Formula  Space group  Case  Method  Heat of solution from its element [eV]
Sc  P63/mmc  dilute-limit Mn incorporation  ML-r2SCAN  0.3
Au  Fm-3m  dilute Mn solute  ML-r2SCAN  -0.9